Neural-network predictions (not simulated directly):

Rb2YBiTe4 (#2); ML-r²SCAN+rVV10; formation energy: -1.17 eV/atom
ZrTi3V4O16 (P21), at 300 K; ML-r²SCAN+U; lattice contribution to thermal conductivity in the isotopically pure limit: 5.1 W/(m K)